Crystal	Symmetry	Case	Functional	Result
monoclinic ordered W0.9375Mo0.0625B (1 1 -1)	C2, no. 5	-	ML-RPBE	ΔE_CO* (RPBE) -1.61 eV
monoclinic MgNi26Ag2In8Ga3N8 (0 0 1)	Pm, no. 6	-	ML-RPBE	ΔE_OH* (RPBE) -0.24 eV
LiNbRu2	Fm-3m	(311) surface	ML-r²SCAN	H adsorption energy (r2SCAN) -1.06 eV
Zr3Nb3Bi2C2	Cm	(010) surface	ML-r²SCAN	F adsorption energy (r2SCAN) -2.90 eV
Re3Ga2	P4/mbm	(110) surface	an ML model of the study of adsorption in HSE06 (starting from r2SCAN's structures)	energy of adsorption of CO from the Heyd–Scuseria–Ernzerhof (HSE06) functional -1.91 eV
BiRuO4	C2/c	(010) surface	an ML model of the study of adsorption in HSE06 (starting from r2SCAN's structures)	energy of adsorption of OH from the Heyd–Scuseria–Ernzerhof (HSE06) functional 1.33 eV
rhombohedral AcThB4C2 (10-110)	R-3m, no. 166	-	ML-r²SCAN	O adsorption energy (r2SCAN) -2.81 eV
trigonal Hf3Co8In (10-10)	P3m1, no. 156	-	ML-BEEF-vdW, on RPBE's structures	Cl adsorption energy (BEEF-vdW) -2.24 eV